- Sn3Rb8In4P (space group Pm-3m): ML-r2SCAN bulk modulus 16.8 GPa
- NpTl2Ag4GeSe6 (space group P21/m): ML-r2SCAN+rVV10 predicted band gap 0.50 eV
- C14H20FeN18S2 (space group P-1): ML-r2SCAN+rVV10 electron effective mass 10.7 m_e
- Tc3Ti on amorphous ZrO2: ML-r2SCAN (remark: a learned potential made the glass) unrelaxed work of separation 3.21 J/m²
- Lu2TeO6 (space group P42/mnm): ML-r2SCAN bulk modulus 177 GPa
- Sr3As2S6 (space group R3c), at 300 K: ML-r2SCAN isotopically pure lattice thermal conductivity 0.48 W/(m K)
- Al4Cu3Ni (space group R-3m): ML-r2SCAN plasma frequency 6.56 eV
- Sn2P2S6 (space group P21/c): ML-r2SCAN static dielectric constant 36.7
- Si (001)/ZrW2 interface: ML-r2SCAN with HSE06 band edges (remark: this method failed a lab check) electron barrier 0.29 eV
- SrCuIn5 (space group Cmmm), (201) surface: ML-r2SCAN surface energy 0.55 J/m2
- amorphous Al0.51Si0.4Na0.09O1.61: ML-r2SCAN (remark: a learned potential made the glass) static dielectric constant 6.12
- Zn2Gd2O5 (space group R3c), fluorine on the oxygen site: ML-r2SCAN with HSE06 band edges (remark: further charges may be stable) transition level above valence band (+1/0) 3.81 eV